Estimates, from a fitted model

# ML-estimated linear thermal expansion coefficient [10⁻⁶ K⁻¹]; ML-estimated volume per atom [Å³]; ML-estimated melting point [K]; ML-estimated thermal conductivity [W m⁻¹ K⁻¹]
Al0.71Sc0.29N 4.5 11.14 2270 11
V2Ni17 12 11.04 1560 36
Sr3B2Si3O12 9 12.03 1843 3.1
BaTi4Pd3O12 7.7 11.23 1663 3.0
RbCu2NbTe4 21 30.8 1071 1.2
Sr2AsHO5 13 13.77 1497 2.0
Sr0.99Ca0.01CO3 23 12.86 1356 1.2
Na0.99Ti0.95Al0.05O2 16 10.72 1820 4.0
CuPdF6 17 11.93 729 2.7
Sr4BiB3O10 13 13.80 1542 1.2
LaRhC1.9N0.1 (space group #76) 9 15.19 1784 4.3
Ni0.48Co0.52Cr2O4 8 10.24 2140 5.9
TiGeO4 6.9 10.06 1575 5.0
Fe(LiO)3 17 9.56 1341 5.1
NaCSO3F3 37 14.66 367 1.3
Mg3CuSe3SO16 11 12.48 1034 2.9
RbAg5O3 18 18.82 987 0.9
Sr9Sn3N2 17 31.0 1439 0.9
Ga0.1977Al1.7793Fe0.028Si0.995O5 5.8 10.17 1818 7.2
Sc0.69Zr0.31Al3 15 17.50 1666 39
GdNi13 12 12.13 1707 46
KO2Yb 14 15.27 2078 4.3
CdGe 20 21.7 554 21
Mn0.97Mg0.02Ca0.0097Sr0.0003SiO3 10 11.52 1485 2.8